# Properties predicted by machine learning (not simulated directly)

ML-r2SCAN+rVV10 run on Mg6SeP(100) (P4/nmm, #129) finished: surface energy = 0.6 J/m2
ML-r2SCAN run on ordered Ga0.4Al0.6(0001) (P-3m1, #164) finished: surface energy = 0.6 J/m2
ML-r2SCAN run on Ti2VInSnC2 (P3m1), (11-20) surface finished: surface energy = 1.7 J/m2
ML-r2SCAN run on LaHg5(116) (I-4m2, #119) finished: surface energy = 0.5 J/m2
ML-r2SCAN run on Sr2InZrS5(110) (Cmc21, #36) finished: surface energy = 0.5 J/m2
ML-r2SCAN run on HfNiB4(110) (Pbam, #55) finished: surface energy = 2.4 J/m2
ML-r2SCAN run on Hf4AlC2N(30-31) (P63/mmc, #194) finished: surface energy = 2.2 J/m2
ML-r2SCAN run on Lu3GeN (Pm-3m), (310) surface finished: surface energy = 1.2 J/m2
ML-PBEsol run on Er2RuIr(111) (Fm-3m, #225) finished: surface energy = 2.0 J/m2
ML-r2SCAN run on Na2B4Ru2O13 (I41cd), (001) surface finished: surface energy = 0.5 J/m2
ML-r2SCAN run on CaLaGa3OS6(110) (Cmm2, #35) finished: surface energy = 0.7 J/m2
ML-r2SCAN+rVV10 run on Fr2Pt3Te4 (Fmmm), (001) surface finished: surface energy = 0.2 J/m2